These calculated values have been blurred a little, so none is exact

1. monoclinic HfO2 in P21/c, barium–lithium complex (Ba_Hf–Li_i): approximate hybrid DFT (HSE06) (remark: the host may rearrange around Ba_Hf–Li_i(+1); the host may rearrange around Ba_Hf(0)) association energy (Ba_Hf (q = 0) + Li_i (q = +1) ⇌ (Ba_Hf-Li_i) (q = +1), energy released on pairing) 0.02 eV